* Cd5 Ni1 O18 Sc6 Te1 [Cm]: ML-HSE06 electronic permittivity 4.12
* As1 Li1 Pd1 S4 [I4/mcm]: ML-r2SCAN static dielectric constant 8.1
* As7 C1 Cl1 In8 S31 [P1]: ML-HSE06 estimated band gap 2.68 eV
* amorphous Ga40Si36W24 oxide: ML-r2SCAN+rVV10 (remark: a learned potential made the glass) formation energy -2.36 eV/atom
* Cu(Li) alloy at 550 K: ML-r2SCAN free energy of segregation to grain boundaries -0.24 eV
* Al2 Cu7 O10 [C222$_{1}$]: ML-r2SCAN+D4 formation energy -1.36 eV per atom
* In$_{0.1875}$Al$_{0.8125}$As$_{0.9375}$P$_{0.0625}$/aluminum phosphide heterojunction on a (001) GaAs substrate: ML-HSE06 + SOC (remark: this method failed a lab check) electron barrier from the first layer into the second -0.49 eV
* Fm-3m CsF(100) on I-4 ZnIn2Te4(100): ML-r2SCAN+rVV10 with HSE06 band edges valence offset (film less substrate) -1.21 eV